Surrogate-model predictions (not calculations).

Crystal  Functional  Remark  Work of separation [J m-2]
zircon-structured ScPO4(100)–Ga(010) interface  ML-r2SCAN+rVV10  this method failed a lab check  0.52
TiAl(101) on MoB2(01−12) (rhombohedral MoB2 structure)  ML-r2SCAN+rVV10  this method failed a lab check  3.95
WC-terminated ζ-Fe2N-structured W2C(110)–Sc(0001) interface  ML-r2SCAN+rVV10  this method failed a lab check  4.60
Re(0001) on TiAl-ended Ti3AlN(001) (antiperovskite structure)  ML-r2SCAN+rVV10  this method failed a lab check  4.09
α-MoB-structured MoB(110)–K(110) interface  ML-r2SCAN+rVV10  this method failed a lab check  1.16
zircon-structured HfSiO4(101)–Pt3Sn(111) interface  ML-r2SCAN+rVV10  this method failed a lab check  1.30
cubic perovskite-structured KMgF3(110)–Cu(001) interface  ML-r2SCAN+rVV10  this method failed a lab check  0.56
Ru(0001) on MgO(001) (rock salt structure)  ML-r2SCAN+rVV10  this method failed a lab check  0.88
C40-structured NbSi2(0001)–Ir(001) interface  ML-r2SCAN+rVV10  this method failed a lab check  5.79
Nb-terminated aluminium diboride-structured NbB2(0001)–Cd(0001) interface  ML-r2SCAN+rVV10  this method failed a lab check  2.95
S-terminated 211 MAX-structured Ti2SC(0001)–Pb(001) interface  ML-r2SCAN+rVV10  this method failed a lab check  0.99
Al2O3(100) (β-gallia type)–AgMg(110) interface  ML-r2SCAN+rVV10  this method failed a lab check  0.47